compound & space group & system & method & remark & result \\
\hline
HInO$_{2}$ & No. 58 & (010) facet, from the bulk band edges & ML-r²SCAN & - & ionization energy 6.03 eV \\
GaN & P63mc & neutral N vacancy, N-rich & ML-r²SCAN & - & formation energy 4.19 eV \\
amorphous Hf37La32Na31 oxide & - & - & ML-r2SCAN+rVV10 & a learned potential made the glass & density 6.67 g/cm³ \\
GaS monolayer/Os (0001) & - & - & ML-r2SCAN+rVV10 & - & unrelaxed work of separation 1.03 J/m² \\
AgBr$_{4}$Sn & No. 14 & - & ML-HSE06 & - & estimated band gap 0.74 eV \\
C$_{4}$H$_{4}$FSnN$_{2}$S & No. 2 & - & ML-r2SCAN+rVV10 & - & hole mass 3.00 m_e \\
a-Al$_{2}$O$_{3}$–Ir$_{3}$W interface & - & - & ML-r²SCAN & a learned potential made the glass & unrelaxed work of separation 1.75 J/m² \\
GeS monolayer/ZrN (100) & - & - & ML-r2SCAN+rVV10 & - & unrelaxed work of separation 1.36 J/m² \\